Estimates from a network trained on simulations (not calculations)

With ML-r2SCAN+rVV10, we obtain for amorphous Ge₁₆Si₁₀Se₄₇S₂₇ (remark: a learned potential made the glass) a Young's modulus of 12.2 GPa. Calculations on TiPdLaPt (I-4m2) with ML-r²SCAN yield a predicted band-gap energy of 0.00 eV. With ML-r²SCAN, we obtain for YRh2Si2 (P4/nmm) a resistivity ρ at 300 K of 43.6 μΩ·cm. Calculations on amorphous Si₆Sb₆S₈₈ with ML-r2SCAN+D3 (remark: a learned potential made the glass) yield a predicted band gap (tail states excluded) of 2.21 eV.